Task: estimate the ML-r²SCAN+rVV10 result for La9Ti3Bi16Pd4Pt3 (P-43m, no. 215).
Answer: shear modulus 31 GPa

Q: What does ML-r²SCAN+rVV10 give for Y8CoAl7Te8O48 (P1, no. 1)?
A: The shear modulus is 91 GPa.

Q: What does ML-r2SCAN give for La8Y4Mg2InAgPt2 (Immm, no. 71)?
A: The shear modulus is 21 GPa.

Task: estimate the ML-r²SCAN+rVV10 result for Ga2Al10O17 (P6_3/mcm, no. 193).
Answer: shear modulus 83 GPa

Task: estimate the ML-r²SCAN+rVV10 result for Cs2Pd3SnS6 (R-3m, no. 166).
Answer: shear modulus 15 GPa

Task: estimate the ML-r2SCAN result for Mg3Y8Al2Sn3P16 (P-42c, no. 112).
Answer: shear modulus 44 GPa

Q: What does ML-r2SCAN give for Cu4PdAl5O10 (R-3m, no. 166)?
A: The shear modulus is 84 GPa.

Task: estimate the ML-r2SCAN result for NbMnIr2 (Fm-3m).
Answer: shear modulus 80 GPa

Task: estimate the ML-r2SCAN result for ScTiAs2 (R-3m, no. 166).
Answer: shear modulus 69 GPa

Q: What does ML-r2SCAN give for BaCrPdSb2 (I-4m2, no. 119)?
A: The shear modulus is 21 GPa.

Task: estimate the ML-r2SCAN result for Ti6Nb2C7 (P4_332, no. 212).
Answer: shear modulus 179 GPa

Q: What does ML-r2SCAN give for Sc2GeSe (P4/nmm, no. 129)?
A: The shear modulus is 51 GPa.

Q: What does ML-r2SCAN give for Mg4In3Sn2 (P-1, no. 2)?
A: The shear modulus is 13 GPa.

Task: estimate the ML-r2SCAN result for MoTc2Be (C2, no. 5).
Answer: shear modulus 106 GPa

Q: What does ML-r²SCAN+U+rVV10 give for CuAs2O6 (C2/c)?
A: The shear modulus is 27 GPa.

Q: What does ML-r2SCAN give for Ba4ZnN (I41/a)?
A: The shear modulus is 7 GPa.

Task: estimate the ML-r²SCAN+U result for Cr6SF11 (Cm, no. 8).
Answer: shear modulus 22 GPa

Q: What does ML-r2SCAN give for Ti7TcO16 (P1)?
A: The shear modulus is 90 GPa.

Task: estimate the ML-r2SCAN result for Os3AlSi2 (P4/mmm, no. 123).
Answer: shear modulus 136 GPa

Q: What does ML-r2SCAN give for MnCuGa (Imma)?
A: The shear modulus is 67 GPa.

Task: estimate the ML-r2SCAN result for Ti2O2Br (Pmmn, no. 59).
Answer: shear modulus 27 GPa

Q: What does ML-r²SCAN+rVV10 give for BiNi2Se2 (P6_3/mmc, no. 194)?
A: The shear modulus is 26 GPa.

Task: estimate the ML-r²SCAN+rVV10 result for K2Hf3Pd9As3Sb4 (P4mm, no. 99).
Answer: shear modulus 28 GPa

Task: estimate the ML-r²SCAN+rVV10 result for SnSe (Ama2, no. 40).
Answer: shear modulus 17 GPa